Estimated by a model fitted to DFT

Calculations on Be (10-11) on a V$_{3}$Sb (110) substrate with estimated r2SCAN+rVV10 yield a work of separation of 4.58 J/m². With estimated r2SCAN+rVV10, we obtain for V$_{8}$N (100) on an In$_{2}$O$_{3}$ (110) substrate (remark: this method failed a lab check: work of separation) a work of separation of 3.99 J/m². Calculations on BaNbO$_{3}$ (100) on a CaHI (001) substrate with estimated r2SCAN+rVV10 (remark: this method failed a lab check: work of separation) yield a work of separation of 0.76 J/m². With estimated r2SCAN+rVV10, we obtain for P-6m2 LiPd(0001) on P2/c GdTaO4(001) (remark: this method failed a lab check: work of separation) a work of separation of 1.91 J/m². Calculations on ThP (100) on a BaMoO$_{4}$ (001) substrate with estimated r2SCAN+rVV10 (remark: this method failed a lab check: work of separation) yield a work of separation of 1.27 J/m². With estimated r2SCAN+rVV10, we obtain for CoPt (100) on a Ta$_{3}$N$_{5}$ (001) substrate (remark: this method failed a lab check: work of separation) a work of separation of 3.26 J/m². With estimated r2SCAN+rVV10, we obtain for TaP (101) on an Al (100) substrate a work of separation of 2.74 J/m². Calculations on C2/m NbSb2(20-1) on P63/mmc Li3P(0001) with estimated r2SCAN+rVV10 (remark: this method failed a lab check: work of separation) yield a work of separation of 0.62 J/m².